SiZrOxNy glass (Si:Zr = 91:9, O:N = 18:82) | ML-r²SCAN with HSE06's shift (remark: a learned potential made the glass; this method failed a lab check) | estimated Tauc band gap 3.6 eV
amorphous Ni38P24Zn19Ga19 oxide | ML-r²SCAN with HSE06's shift (remark: a learned potential made the glass; this method failed a lab check) | estimated Tauc band gap 4.5 eV